Estimates, from a fitted model

# ML-estimated band gap [eV]
Na$_{0.29}$K$_{0.71}$AsSe$_{2}$: 1.9
Dy2HfS2Se3: 1.1
PH7Ge4S2O2: 3.3
Li$_{2}$Bi$_{2}$MoS$_{6}$: 0.9
Na2ZnGe2S5.94Pt0.06: 2.9
GeCl$_{1.6}$F$_{0.4}$: 4.1
MgBiO$_{2}$Cl: 3.7
Cs$_{2}$S$_{2}$O$_{7}$ (cesium disulfate): 7.3
AlTlSe2S6: 2.1
VI1.94H0.06: 2.9
DyGaS$_{3}$: 2.7
HfK$_{2}$Se$_{3}$: 2.0
ZnS$_{2}$O$_{7}$ (zinc disulfate): 6.9
Mn$_{0.11}$TePb$_{0.89}$: 0.41
Li$_{0.6}$Ag$_{1.4}$BeCl$_{4}$: 4.6
Y$_{4}$Te$_{4}$Si: 0.46
Pr$_{2}$MgFeO$_{6}$: 1.3
NaGa0.25Cr0.75PO4F: 3.3
CuN$_{2}$V: 0.8
Pr2CBr2: 0.46
K0.3Na0.7CdAs: 0.52
Se$_{0.89}$Ta$_{0.11}$: 1.2
CsIn(SiSe$_{3}$)$_{2}$: 2.4
Sr6S5Te: 3.9